Learned estimates of DFT results for real and hypothetical materials (not simulated directly).

[ML-r2SCAN+rVV10] rhombohedral Tl2GeTeO6 (No. 146): hole eff. mass = 0.8 m0
[ML-r2SCAN meta-GGA] cubic Fe2SrSe4 (No. 227): hole eff. mass = 1.5 m0
[ML-r2SCAN+U] monoclinic TiCr2MgSi2O10 (No. 11): hole eff. mass = 9 m0
[ML-r2SCAN+rVV10] triclinic C12H12FSeO3 (No. 2): hole eff. mass = 8 m0